Properties predicted by machine learning:

With ML-r2SCAN+SOC, we obtain for monoclinic C18H14Br2O4 in C2/c a spin splitting of the valence band of 0.00 meV.
With ML-r2SCAN+U, we obtain for BaMnP2O7 in P21/c a 13 component of the elastic stiffness tensor in Voigt notation of 43 GPa.
With ML-OFR2, we obtain for orthorhombic CrAg2Cu5 in Pbam a maximum atomic magnetic moment μ_max of 3.27 μB.
Calculations on monoclinic Ag3PtF7 in Cm with ML-PBEsol+U yield a maximum e_31,f of 0.75 C/m².
With ML-HSE06, we obtain for AgGaV2O7 in P-1 an electronic polarizability of 16.9 Å³ per formula unit.
With ML-r2SCAN, we obtain for hexagonal Ba3BeNb2O9 in P-6 a bulk modulus of elasticity of 117 GPa.
Calculations on orthorhombic V7Co2Cu2AsO24 in Imm2 with ML-r2SCAN+U yield a 66 component of the elastic stiffness tensor in Voigt notation of 46.0 GPa.
Calculations on monoclinic PtAu2Ga8 in C2/m with ML-r2SCAN yield an optical dielectric constant (real part, 633 nm) of -17.9.
With ML-r2SCAN+U shifted to the HSE06 gap, we obtain for monoclinic AlSiF7 in P2_1 an E_onset (direct absorption, α = 10/μm) of 10.62 eV.
Calculations on tetragonal MoPt in P4/mmm with ML-r2SCAN yield a Fermi-surface rms average of v_F of 5.96 ×10⁵ m/s.
Calculations on monoclinic LaY3S6 in P2_1/m with ML-r2SCAN yield a 13 component of the elastic stiffness tensor in Voigt notation of 55 GPa.
With ML-r2SCAN shifted to the HSE06 gap+SOC, we obtain for cubic Bi3Ga5O12 in Ia-3d a direct absorption coefficient at 589 nm of 0.0 per μm.
Calculations on tetragonal WPd6Ag in P4/mmm with ML-r2SCAN yield an interband part of Im ε(ω) at a photon energy of 5 eV of 5.67.
With ML-r2SCAN, we obtain for tetragonal Y2Al4Fe2P4Ir3Rh3 in P-4m2 a Poisson's ratio (μ) of 0.292.
Calculations on Ba2NaPdO6 in Fm-3m with ML-r2SCAN yield an unscreened intraband plasma energy of 1.46 eV.
Calculations on cubic Na3Nd3AlAg3Pt in I-43m with ML-r2SCAN yield a R(550 nm) of 53.9 %.